Machine-learning estimates (not first-principles results):

Zr–La–Ti–O glass (19.4 at.% Zr, 11.6 at.% La, 4.2 at.% Ti and 64.7 at.% O) by ML-r²SCAN (remark: a learned potential made the glass) => static dielectric constant 24.3